Estimates, from a fitted model

ML-estimated elastic stiffness constant C44 [GPa]
NaLi0.85Ag0.15SO4 is 21.3
Ca3Fe is 11.1
KBaCl3 is 7.2
V0.95Cr0.05 is 34.4
ZnBi2S4 is 18.0
CaPrBe2N3 is 68
S0.1Cr1.9O3 is 129
ZrN0.816C0.144 is 157